Estimated by a model fitted to DFT

ML-HSE06 run on α-quartz SiO2, nearest-neighbour pair of an extra C atom between lattice sites and Hf substituting for Si finished: fixed-charge binding energy for Hf_Si(0) + C_i(-1) → Hf_Si–C_i(-1) = 1.09 eV
ML-HSE06 run on monoclinic hafnium oxide (space group P21/c), copper interstitial complexed with the vanadium interstitial finished: binding energy of the complex (neutral defects, positive means attraction) = 1.01 eV
surrogate HSE06 run on silicon, Sc on Si's site next to Se on Si's site finished: association energy for Sc_Si(-1) + Se_Si(+2) → Sc_Si–Se_Si(+1) = 1.78 eV
surrogate HSE06 run on sphalerite-type CdTe, Li on Cd's site next to a vacancy of Te finished: binding energy of the pair in charge state -1 = 0.27 eV
surrogate HSE06 run on sphalerite ZnTe, W on Zn's site next to a vacancy of Zn finished: fixed-charge binding energy for W_Zn(+2) + v_Zn(-2) → W_Zn–v_Zn(0) = 1.21 eV
surrogate HSE06 run on 4H-SiC, complex of copper substituting for carbon and gallium at a carbon site finished: defect-pair binding energy for Cu_C(+1) + Ga_C(0) → Cu_C–Ga_C(+1) = 1.1 eV
ML-predicted HSE06 run on zinc-blende ZnSe, Al_Zn-Mn_i pair finished: binding energy (positive if they attract) (Al_Zn(+1) + Mn_i(+2) → Al_Zn–Mn_i(+3)) = -0.73 eV
surrogate HSE06 run on wurtzite ZnO, Na at a Zn site paired with a Se_O substitution finished: pair binding energy (Na_Zn(-1) + Se_O(+2) + 3 h⁺ → Na_Zn–Se_O(+4)) = 3.14 eV
ML-HSE06 run on diamond-cubic Ge (space group Fd-3m), Ni atom at an interstitial site beside Cr on the Ge site finished: binding energy, neutral complex from neutral partners = 0.17 eV
surrogate HSE06 run on monoclinic ZrO2 (space group P21/c), one Ga atom in place of a host O atom and the W_Zr substitutional defect side by side finished: defect-pair binding energy for Ga_O(-2) + W_Zr(-1) → Ga_O–W_Zr(-3) = 1.04 eV
ML-predicted HSE06 run on c-In2O3, nearest-neighbour configuration of an interstitial Cr atom and Ga substituting for In finished: stabilization energy of the pair in Ga_In(0) + Cr_i(+3) → Ga_In–Cr_i(+3) = 0.52 eV
ML-estimated HSE06 run on Hf0.5Zr0.5O2 in hafnia's polar orthorhombic form, with Hf and Zr in alternate (001) planes, complex of aluminum substituting for hafnium and tellurium on the oxygen site finished: binding energy, neutral complex from neutral partners = 2.38 eV
ML-HSE06 run on θ-Al2O3, complex of a Hf atom occupying an Al site and Sb in place of one Al atom finished: energy released by the reaction Hf_Al(+1) + Sb_Al(0) → Hf_Al–Sb_Al(+1) = 0.38 eV
ML-estimated HSE06 run on anatase TiO2 (space group I41/amd), substitutional Mo on the Ti site paired with F at a site normally held by O at nearest-neighbour distance finished: binding energy (positive if they attract) (between neutral defects) = -0.05 eV
ML-predicted HSE06 run on wurtzite AlN, Fe_Al-Fe_Al complex finished: binding energy of the pair in charge state +1 = 0.12 eV
ML-HSE06 run on rutile SnO2, Mg on the Sn sublattice next to substitutional Si on the Sn site finished: binding energy (positive if they attract) (Mg_Sn(0) + Si_Sn(+1) → Mg_Sn–Si_Sn(+1)) = 1.09 eV